Estimates, from a fitted model

For each compound: ML-estimated volume per atom [Å³]; ML-estimated formation energy [eV/at.]; ML-estimated volume modulus [GPa]; ML-estimated thermal conductivity [W/(m K)]; ML-estimated H_V [HV]
AgGd2SbO6, 13.6, -2.6, 140, 1.57, 757
Nb6As5, 17.9, -0.67, 130, 7.6, 676
TlH10AuC6, 11.1, 0.07, 11, 1.63, 150
Ru21Ti2B6 (Fm-3m), 12.3, -0.21, 300, 12.9, 1000
Pd2SnK, 24, -0.44, 40, 30.7, 220
CdGe6H6IO3F, 16.9, -0.70, 23, 1.29, 240
Zr2CoAgF11, 14.9, -3.3, 38, 1.17, 370
V2Li5Ge5, 15.6, -0.32, 60, 2.93, 440
CsYS2O6, 17.2, -2.3, 32, 1.67, 310
Ga4Li3SrBr3O16, 13.4, -1.4, 50, 1.39, 400
NiMnEr, 17.5, -0.31, 90, 9.6, 500
TaLi7P4, 16.5, -0.8, 38, 2.83, 460
Cs6Zn3Si9NiSe25, 29, -0.9, 20, 0.73, 210
CoS0.2225Se0.6675, 15.6, -0.38, 90, 2.67, 410
SnPt2Ti, 16.5, -0.77, 180, 7.6, 370
Mn2BaO4, 12.8, -2.4, 110, 2.29, 757
CuAl2S4, 17.8, -1.1, 90, 2.37, 370
Nd3F4Rh7, 15.7, -1.6, 140, 19.7, 460
CuSe2I (P21/c), 27, -0.19, 27, 1.58, 130
Ni2V2CaO8 (R-3), 11.7, -2.3, 90, 3.58, 687
HgAl2Te4, 31, -0.50, 33, 1.18, 180
Co3Nb, 12.2, -0.15, 220, 43.3, 781
Ga2Tb3, 26, -0.63, 61, 2.75, 320
KNbTe2, 28, -0.8, 49, 2.60, 220
Pd4Ni2CoO8, 10.7, -0.9, 190, 13.6, 760
YAgP4O12, 13.4, -2.5, 61, 1.64, 547
KH3IO3F (P21/c), 13.7, -1.1, 20, 0.73, 90
LaZn12, 16.3, -0.21, 80, 30.8, 430
As3C6O6F11, 14.2, -1.4, 9, 1.64, 160
Li2Ta7H27N9 (P-1), 8.9, -0.36, 40, 2.93, 380
SnSm2S5, 21, -1.7, 80, 1.41, 360
Rb4SiSb6 (P-3), 39, -0.39, 16, 0.67, 160